A fitted model's guesses for possibly hypothetical materials (not simulated directly)

BaFe<sub>2</sub>MoO<sub>7</sub> (C2) was studied in ML-r2SCAN+U shifted to the HSE06 gap, where its refractive index at 589 nm equals 2.2.

Within ML-r2SCAN+rVV10 shifted to the HSE06 gap, C7F8O5 (C2/c) is found to have a refractive index at 589 nm of 1.6.

Bi<sub>6</sub>CuMo<sub>4</sub>O<sub>18</sub> (P1) was studied in ML-r2SCAN+U shifted to the HSE06 gap, where its refractive index at 589 nm equals 2.7.

Within ML-r2SCAN shifted to the HSE06 gap, Cu9Si2O8(NO3) (P1) is found to have a refractive index at 589 nm of 2.4.

Within ML-r2SCAN+U shifted to the HSE06 gap, KCrHSe2O7 (P21/m) is found to have a refractive index at 589 nm of 1.8.

C<sub>13</sub>H<sub>10</sub>ClN<sub>3</sub>O<sub>3</sub> (P-1) was studied in ML-r2SCAN+rVV10 shifted to the HSE06 gap, where its refractive index at 589 nm equals 1.9.

BaGa<sub>2</sub>GeS<sub>6</sub> (C2/c) was studied in ML-r2SCAN shifted to the HSE06 gap + SOC, where its refractive index at 589 nm equals 2.4.

Rb5Au4Br (Pnna) was studied in ML-r2SCAN shifted to the HSE06 gap + SOC, where its refractive index at 589 nm equals 2.7.

RaSr<sub>2</sub>Se<sub>3</sub> (P-3m1) was studied in ML-r2SCAN+rVV10 shifted to the HSE06 gap, where its refractive index at 589 nm equals 2.3.

Within ML-r2SCAN shifted to the HSE06 gap, Mg2ZnCdS4 (I-42m) is found to have a refractive index at 589 nm of 2.2.

CaWO<sub>3</sub> (Cm) was studied in ML-r2SCAN+U shifted to the HSE06 gap, where its refractive index at 589 nm equals 2.5.

Within ML-r2SCAN+rVV10 shifted to the HSE06 gap, C<sub>12</sub>H<sub>18</sub>O<sub>2</sub> (P-1) is found to have a refractive index at 589 nm of 1.7.